ML estimates.

Q: What does ML-DFT (r2SCAN) give for C11H12ClIn3N2O2RuS (No. 2)?
A: The E_g (r2SCAN, no SOC) is 2.61 eV.